Estimates, from a fitted model

# ML-estimated highest phonon frequency [cm^-1]; ML-estimated shear modulus G [GPa]
Hf0.01Zr0.99SiO4 [I4_1/amd], 1000 110
Rb2PtBr6, 240 7.0
BeBr1.88Cl0.12, 630 7.1
YAsSe4 [I4_1/amd], 290 19
Rb2ZrZn3F12, 570 25
Lu2Se3 [R-3c], 200 29
MgGd2CuO5, 670 72
Na2NiC2, 1700 22